The following values are all machine-learning estimates of the named functional's results, rather than calculations or measurements. Some random noise has been added.

ML-HSE06 predicts the neutral-interstitial binding energy for the Pd interstitial bound to a single InV defect in Ge (Fd-3m) to be 2.57 eV.
ML-HSE06 | a pair of adjacent defects in SiGe comprising Br at a site normally held by Si and the Sb_Ge substitutional defect | association energy (energy released on pairing, with all species neutral) | 1.3 eV
ML-HSE06 predicts the pair binding energy for Si (Fd-3m) containing a single F interstitial and the Sr-on-Si substitution as nearest neighbours (remark: all defects neutral) to be 2.1 eV.
Note on the Se-on-Ge substitution in the first coordination shell of the P_Ge substitutional defect in Ge (remark: all defects neutral): defect-pair binding energy with ML-HSE06 is 1.0 eV.
If ML-HSE06 is used for a complex of one In atom in place of a host Ge atom and the Cr interstitial at nearest-neighbour separation in SiGe, ordered as zinc blende (the real alloy is random) (remark: all defects neutral), the resulting pair binding energy is about 1.4 eV.
The entry for a substitutional F atom next to Li at an interstitial site in Si records the ML-HSE06 binding energy (neutral pair relative to its separate neutral parts, positive if bound) as about 1.5 eV.
The total vacancy-dopant binding energy for a dopant-vacancy complex of composition BeSe2V in germanium (remark: all defects neutral), according to ML-HSE06, is about 5.13 eV.
If you need the pair dissociation energy (energy needed to split the neutral pair into isolated neutral defects) for Na at a site normally held by Si with one Zr atom in place of a host Ge atom as its nearest neighbour in SiGe, ML-HSE06 gives about 2.4 eV.
For reference, the ML-HSE06 total vacancy-dopant binding energy for a vacancy decorated with four Bi on adjacent substitutional sites in Si (Fd-3m) (remark: all defects neutral) is 7.0 eV.
